Machine-learning estimates, not calculations

wurtzite AlN, complex of Zn at the Al position and K at the Al position; ML-predicted HSE06 hybrid DFT; association energy (> 0 is attractive) for K_Al²⁺ + Zn_Al⁰ → (K_Al–Zn_Al)²⁺: 0.58 eV
HfO2 (Pca21), Cd on Hf's site next to Ta on Hf's site; ML-HSE06 hybrid DFT (remark: shallow levels aren't counted); transition level (4-/5-) above Ev: 5.57 eV
alpha-Al2O3, complex of Y at the Al position and Sc at the Al position; ML-HSE06 hybrid DFT; association energy (> 0 is attractive) for Fermi energy at mid-gap: 0.11 eV
4H-CSi, complex of interstitial Si and interstitial Cr; ML-HSE06 hybrid DFT (remark: shallow levels aren't counted); triple donor level (3+/2+) above Ev: 0.59 eV
wurtzite GaN (P63mc), Sn on Ga's site next to interstitial Ni; estimated HSE06 hybrid DFT; association energy (> 0 is attractive) for Fermi energy at the valence band edge: -1.28 eV
Ga2O3 (#12), interstitial Se diffusion, β-phase, neutral charge state; estimated r2SCAN meta-GGA; migration barrier: 0.37 eV
diamond cubic Si (#227), complex of interstitial Mn and substitutional Bi; surrogate HSE06 hybrid DFT; association energy (> 0 is attractive) for neutral defects: 0.44 eV